These calculated values have been blurred a little, so none is exact

m-HfO2, hydrogen interstitial neighboring a nitrogen interstitial by approximate hybrid DFT (HSE06) (remark: H_i–N_i can rearrange into a lower defect; N_i can rearrange into a lower defect) → complex binding energy (positive if bound) for Fermi level at the host's own trapped hole's level -0.5 eV
β-Ga2O3 (C2/m), vacancy of Ga next to a vacancy of O by approximate hybrid DFT (HSE06) (remark: v_Ga–v_O can rearrange into a lower defect; v_Ga can rearrange into a lower defect) → complex binding energy (positive if bound) for neutral defects 5.19 eV
ordered Hf0.5Zr0.5O2 (No. 7), aluminum-on-zirconium substitution neighboring a tungsten-on-hafnium substitution, an ordered alloy by approximate hybrid DFT (HSE06) → complex binding energy (positive if bound) for Al(Zr) (q = -1) + W(Hf) (q = +1) -> (Al(Zr)-W(Hf)) (q = 0) 0.22 eV